A fitted model's guesses for known or invented materials (not first-principles results)

- NaTa$_{0.25}$Nb$_{0.75}$O$_3$–SrHfO$_3$ heterointerface on a (001) SrHf$_{0.75}$Ti$_{0.25}$O$_3$ substrate: an ML model of a dielectric-dependent hybrid with spin–orbit coupling (remark: this method failed a lab check) conduction band offset (SrHfO$_3$ relative to NaTa$_{0.25}$Nb$_{0.75}$O$_3$) 2.63 eV
- KTa$_{0.5}$Sb$_{0.5}$O$_3$–NaSbO$_3$ heterointerface on a (001) SrTiO$_3$ substrate: an ML model of a dielectric-dependent hybrid with spin–orbit coupling (remark: this method failed a lab check) conduction band offset (NaSbO$_3$ relative to KTa$_{0.5}$Sb$_{0.5}$O$_3$) -2.34 eV
- β-Al$_{0.75}$Ga$_{1.25}$O$_3$–β-Al$_{0.75}$In$_{0.25}$GaO$_3$ heterointerface on a (−201) β-Al$_{0.25}$Ga$_{1.75}$O$_3$ substrate: an ML model of a dielectric-dependent hybrid with spin–orbit coupling (remark: this method failed a lab check) conduction band offset (β-Al$_{0.75}$In$_{0.25}$GaO$_3$ relative to β-Al$_{0.75}$Ga$_{1.25}$O$_3$) -0.07 eV
- Ba$_{0.5}$Ca$_{0.5}$HfO$_3$–Sr$_{0.5}$Pb$_{0.5}$SnO$_3$ heterointerface on a (001) Sr$_{0.5}$Pb$_{0.5}$ZrO$_3$ substrate: an ML model of a dielectric-dependent hybrid with spin–orbit coupling (remark: this method failed a lab check) conduction band offset (Sr$_{0.5}$Pb$_{0.5}$SnO$_3$ relative to Ba$_{0.5}$Ca$_{0.5}$HfO$_3$) -2.05 eV
- β-Al1.5Ga0.5O3/β-Ga2O3 on β-Ga2O3(−201): an ML model of a dielectric-dependent hybrid with spin–orbit coupling (remark: this method failed a lab check) conduction band offset (β-Ga$_2$O$_3$ relative to β-Al$_{1.5}$Ga$_{0.5}$O$_3$) -1.22 eV
- KTaO$_3$–K$_{0.5}$Ag$_{0.5}$Ta$_{0.75}$Sb$_{0.25}$O$_3$ heterointerface on a (001) LaSc$_{0.25}$In$_{0.75}$O$_3$ substrate: an ML model of a dielectric-dependent hybrid with spin–orbit coupling (remark: this method failed a lab check) conduction band offset (K$_{0.5}$Ag$_{0.5}$Ta$_{0.75}$Sb$_{0.25}$O$_3$ relative to KTaO$_3$) 0.13 eV
- β-AlIn0.5Ga0.5O3/β-Al0.5Ga1.5O3 on β-Al0.5In0.5GaO3(−201): an ML model of a dielectric-dependent hybrid with spin–orbit coupling (remark: this method failed a lab check) conduction band offset (β-Al$_{0.5}$Ga$_{1.5}$O$_3$ relative to β-AlIn$_{0.5}$Ga$_{0.5}$O$_3$) -0.13 eV
- β-Al$_{0.75}$Ga$_{1.25}$O$_3$–β-Al$_{1.25}$Ga$_{0.75}$O$_3$ heterointerface on a (010) β-In$_{0.25}$Ga$_{1.75}$O$_3$ substrate: an ML model of a dielectric-dependent hybrid with spin–orbit coupling (remark: this method failed a lab check) conduction band offset (β-Al$_{1.25}$Ga$_{0.75}$O$_3$ relative to β-Al$_{0.75}$Ga$_{1.25}$O$_3$) 0.49 eV